Estimates, from a fitted model

Columns: ML-estimated ionization energy [electron volts]; ML-estimated Debye temperature [K]; ML-estimated linear expansion coefficient [ppm/K]; ML-estimated mean atomic volume [Å³ per atom]
Sr0.96La0.04TiO3 7.00 513 9.8 11.96
Al0.96Ga0.04Sb 5.21 294 4.5 29.0
In3S2 5.03 216 16.4 25.4
Zn0.8Sn1.2N2 5.80 432 6.0 13.56
CsK1.85Na0.15Sb 2.01 146 38.3 40.8
BaGeS3 6.23 227 13.9 26.7
BeGeCu2O4 6.14 453 8.1 10.43
GaO 6.47 375 7.7 14.67
Zn2CdP2 5.07 287 15.0 18.86